Approximate values from a learned model for possibly hypothetical materials.

formula	symmetry	system	functional	remark	result
amorphous silicon aluminum titanium oxide (Al/(Si+Al+Ti) = 0.33, Ti/(Si+Al+Ti) = 0.29)	-	-	ML-DFT-r2SCAN	a learned potential made the glass	dielectric constant κ (static) 8
amorphous silicon scandium yttrium oxide (Sc/(Si+Sc+Y) = 0.11, Y/(Si+Sc+Y) = 0.06)	-	-	ML-DFT-r2SCAN	a learned potential made the glass	per-atom formation energy -3.0 eV per atom
BiMnS3SbSe	Cmc2_1	-	ML-DFT-HSE06	-	optical permittivity ε_opt 10
amorphous tin tungsten aluminum oxide (W/(Sn+W+Al) = 0.33, Al/(Sn+W+Al) = 0.27)	-	-	ML-r2SCAN+rVV10	a learned potential made the glass	Young's modulus (Y) 85 GPa
Pd(001)–TiO2-terminated SrTiO3(001) (cubic perovskite type) interface	-	-	ML-r2SCAN+rVV10 with HSE06 band edges	-	electron injection barrier 0.8 eV
Ba0.5Sr0.5TiO3/KNbO3 heterojunction, (001) orientation, at the in-plane lattice constant of SrTiO3	-	-	an ML model of a dielectric-dependent hybrid+SOC	this method failed a lab check	E_v(first layer) - E_v(second layer) 0.3 eV
amorphous Co–Mo alloy (85 at.% Co and 15 at.% Mo)	-	-	ML-DFT-r2SCAN	a learned potential made the glass	mass per unit volume 9.2 g/cm^3
La3SnC	Pm-3m	(211) surface	an ML model of the study of adsorption in HSE06+D4 (starting from r2SCAN's structures)	-	H adsorption energy (HSE06+D4) -1.1 eV
Al(100)/MgAl2Se4(0001) interface	-	-	ML-r2SCAN+rVV10 with HSE06 band edges	this method failed a lab check	electron injection barrier 0.8 eV
film of NbV on a-HfO2, interfacial oxygen 4.5 nm⁻²	-	-	ML-DFT-r2SCAN	a learned potential made the glass	work of separation with slabs frozen at the interface geometry 3.2 J/m^2
SrCrO4	I41/amd	at 300 K	ML-DFT-r2SCAN	-	lattice thermal conductivity κ_l in the absence of isotopic disorder 5 W/(m K)
Rb2USbMo6Se10	P63/m	-	ML-r2SCAN+rVV10	-	predicted energy band gap 0.3 eV
amorphous Si0.7Zn0.3O1.7 on In2AsP	-	-	ML-r2SCAN with hybrid band edges	a learned potential made the glass; this method failed a lab check	ΔE_c (insulator minus the semiconductor) 3.4 eV
PaTe4Y	R-3m	-	ML-DFT-r2SCAN	without LO-TO splitting	ω_max(Γ) 159 cm-1
CaP2S6	C2/c	phosphorus-on-sulfur antisite	ML-DD-RSH-CAM	further charges may be stable	charge-state transition level (0/−) referenced to the VBM 2.1 eV
Zr2NbSi2B2SbO16	P1	-	ML-DFT-r2SCAN	-	electronic contribution to the dielectric constant from r2SCAN 3.9
LaRh (211)	Pm-3m	-	ML-DFT (LDA)	-	WF 3.0 eV
Zr3Ir on H-terminated diamond(001)	-	-	ML-DFT-r2SCAN	-	interfacial energy per unit area (γ_int) 1.8 J/m^2
a-Er0.6Sc0.4O1.5 deposited on 4H-SiC	-	-	ML-r2SCAN with hybrid band edges	a learned potential made the glass; this method failed a lab check; 4f levels left out	ΔE_c (insulator minus the semiconductor) 0.2 eV
MgSZr3	P4/mcc	-	ML-DFT-r2SCAN	-	K_0 96 GPa
CuGaMgO4	P4_122	-	ML-DFT-HSE06	-	predicted energy band gap 2.5 eV
La0.5Y0.5Al0.75In0.25O3/K0.5Ag0.5SbO3 heterojunction, (001) orientation, at the in-plane lattice constant of NaNbO3	-	-	an ML model of a dielectric-dependent hybrid+SOC	this method failed a lab check	E_c(second layer) - E_c(first layer) -4.0 eV
amorphous tantalum yttrium lanthanum oxide (Y/(Ta+Y+La) = 0.24, La/(Ta+Y+La) = 0.15)	-	-	ML-r2SCAN with HSE06's shift	a learned potential made the glass; this method failed a lab check	predicted optical band gap E_g from the Tauc plot 4.9 eV
BaCu2O3 (001)	Cmmm	from the bulk band edges	ML-DFT-HSE06	-	ionization potential (IP) 2.6 eV